Al₀.₈₁₂₅Ga₀.₁₈₇₅P₀.₈₁₂₅Sb₀.₁₈₇₅–AlP heterointerface, coherently strained to (001)-oriented GaP by ML-HSE06 with spin–orbit coupling (remark: this method failed a lab check) → CBM of AlP relative to Al₀.₈₁₂₅Ga₀.₁₈₇₅P₀.₈₁₂₅Sb₀.₁₈₇₅ -0.04 eV